Estimated by a model fitted to DFT

estimated r2SCAN+rVV10 predicts that La(111) on CoSi2(110) (fluorite structure) (remark: this method has passed no lab check, and failed one on pairs that react) has a work of interfacial separation per unit area of 3.12 J/m2.
estimated r2SCAN+rVV10 predicts that CuInTe2(001) covered by TaMoN(001) (remark: this method failed a lab check: work of separation) has an interface separation energy of 0.91 J/m2.
estimated r2SCAN+rVV10 predicts that Zr3GeO8(001) covered by ScNi2(100) (remark: this method failed a lab check: work of separation) has an interface separation energy of 3.23 J/m2.
estimated r2SCAN+rVV10 predicts that Nd2O2S(0001) covered by SrWO4(112) has an interface separation energy of 1.05 J/m2.
estimated r2SCAN+rVV10 gives P4/mmm PdHg(110) on F-43m AlSb(111)B (remark: this method failed a lab check: work of separation) an interface separation energy of 1.43 J/m2.
estimated r2SCAN+rVV10 predicts that tetragonal GeO2(110) covered by Cu3AsS4(010) has an interface separation energy of 0.72 J/m2.
estimated r2SCAN+rVV10 predicts that Pm-3m ScAl3(111) on Pm-3m Ti3InN(100) has an interface separation energy of 2.68 J/m2.
estimated r2SCAN+rVV10 gives PdCoO2(0001) covered by Au(100) an interface separation energy of 3.56 J/m2.